## AuAsO$_{4}$ (space group C2/c), substitutional germanium impurity at the arsenic site
ML-r²SCAN with HSE06 band edges results
remark: further charges may be stable
transition level above valence band (0/-1): 1.43 eV

## HgMg3Te4 (space group P-43m), interstitial Te, in the growth that favours it most
ML-r²SCAN+rVV10 with HSE06 band edges results
remark: further charges may be stable
formation energy with Fermi level in mid gap: 1.73 eV

## KBaInMoO6 (space group F-43m), (211) surface
ML-r²SCAN results
surface energy: 1.12 J/m2

## Cu$_{4}$LaGeP$_{2}$ (space group Imma)
ML-r²SCAN results
formation energy: -0.47 eV/atom